Surrogate-model predictions.

With ML-DFT (r2SCAN), we obtain for a (0001) slab of trigonal ZnMgSrF6 in P-31c (from the bulk band edges) an IP of 7.03 eV. Calculations on a (100) slab of orthorhombic SrNaSb in Pnma (from the bulk band edges) with ML-hybrid DFT (HSE06) yield an IP of 2.55 eV. With ML-hybrid DFT (HSE06), we obtain for a (001) slab of triclinic FeLaN2 in P-1 (from the bulk band edges) an IP of 3.85 eV. Calculations on a (01-12) slab of trigonal LaLi3N2 in P-3m1 (from the bulk band edges) with ML-DFT (r2SCAN) yield an IP of 2.89 eV. Calculations on a (20-1) slab of monoclinic MoW3La4O14 in C2/m (from the bulk band edges) with ML-r²SCAN+U yield an IP of 4.03 eV. With ML-DFT (r2SCAN), we obtain for a (110) slab of cubic gallium fluoride in Pm-3m (from the bulk band edges) an IP of 11.55 eV. Calculations on a (11-20) slab of hexagonal thorium dioxide in P6_222 (from the bulk band edges) with ML-hybrid DFT (HSE06) yield an IP of 5.80 eV. Calculations on the (10-1) surface of BaMn2O(PO4)2 in C2 (from the bulk band edges) with ML-r²SCAN+U yield an IP of 7.04 eV. With ML-r²SCAN+rVV10, we obtain for a (110) slab of tetragonal K4GeAg2Te in I-42m (from the bulk band edges) an IP of 2.41 eV. With ML-hybrid DFT (HSE06), we obtain for a (001) slab of monoclinic Sc2YAs3Se6 in C2/m (from the bulk band edges) an IP of 5.72 eV. Calculations on a (001) slab of triclinic C13H10ClNO in P-1 (from the bulk band edges) with ML-r²SCAN+rVV10 yield an IP of 5.40 eV. With ML-DFT (r2SCAN), we obtain for the (001) surface of DyBi2O4Br in P4/mmm (from the bulk band edges) (remark: 4f levels left out) an IP of 7.01 eV.